Estimates, from a fitted model

Columns: ML-estimated E_g [eV]; ML-estimated enthalpy of formation [eV/atom]; ML-estimated bulk modulus B [gigapascals]; ML-estimated Debye characteristic temperature [K]
Fe(NCO)<sub>2</sub> (C2/m), 3.44 -0.56 45.0 355
Sc<sub>2</sub>O<sub>0.3</sub>Se<sub>2.7</sub>, 1.38 -2.1 69 298
TiPbS3, 0.91 -1.1 37.7 220
Ba<sub>5</sub>Cd(In<sub>2</sub>Se<sub>5</sub>)<sub>3</sub>, 2.17 -1.3 34.2 184
CsDy<sub>2</sub>Li<sub>0.03</sub>Ag<sub>2.97</sub>Te<sub>5</sub>, 1.25 -1.0 33.6 159
Ga<sub>0.63</sub>Sb<sub>1.37</sub>Te<sub>0.015</sub>, 0.50 -0.16 47.9 234
Cs<sub>2</sub>Pr<sub>2</sub>Sn<sub>2</sub>Hg<sub>3</sub>O<sub>11</sub>, 2.80 -2.0 85 261
SiAg<sub>8</sub>Se<sub>6</sub>, 1.09 -0.23 48.0 151
Sm4S3O4, 2.61 -3.2 101 324
NbTl<sub>2</sub>AgS<sub>4</sub>, 2.12 -0.63 24.6 145
CsAgS (P4/nmm), 2.24 -0.8 21.1 149
Sm2Er2SO5, 4.03 -3.7 132 365
Ga<sub>3</sub>P<sub>2</sub>N, 1.89 -0.49 112 475
MoS<sub>0.75</sub>Se<sub>1.25</sub> (P6<sub>3</sub>/mmc), 1.66 -0.9 49.6 271
Zn<sub>0.84</sub>Cd<sub>0.16</sub>Cu<sub>2</sub>SnS<sub>4</sub>, 1.48 -0.59 70 301
MgSnAs2, 1.11 -0.37 54 265